Rough figures, taken from calculations and perturbed at random

With approximate HSE06, we obtain for the F_O-Li_Zn complex in wurtzite ZnO (remark: a level of Li_Zn(0) may be missing; Li_Zn probably holds its hole too weakly here) a binding energy with pair and constituents neutral of 3.67 eV.
Calculations on Sr on the Hf sublattice in the first coordination shell of the Y_Hf substitutional defect in monoclinic HfO2 with approximate HSE06 (remark: the host may rearrange around Sr_Hf–Y_Hf(0); the host may rearrange around Sr_Hf–Y_Hf(-1)) yield a (0/-1) level measured from the valence band maximum of 0.73 eV.